Q: What does ML-r²SCAN give for Ca2SnO2S2 (P-1)?
A: The estimated bandgap energy is 2.64 eV.

Task: estimate the ML-r2SCAN+rVV10 result for Zn₂Ga₈SnSe₃S₁₃ (R3m).
Answer: estimated bandgap energy 0.54 eV